These calculated values have been blurred a little, so none is exact

We ran approximate HSE06 on C on the Al sublattice adjacent to Ca substituting for Al in corundum (Al2O3) (remark: C_Al–Ca_Al(-6) can rearrange into a lower defect; C_Al–Ca_Al(-6) has rearranged away from the named sites; the host may rearrange around C_Al–Ca_Al(-6); C_Al–Ca_Al(-6) may not be converged; the host may rearrange around C_Al(-3)) and found that its fixed-charge binding energy (q = -6) is 0.45 eV.

When Nb_Hf + V_Hf complex [-3] in HfO2 in P21/c (monoclinic) is calculated with approximate HSE06, the migration barrier (along [0 0 1]) is 3.14 eV.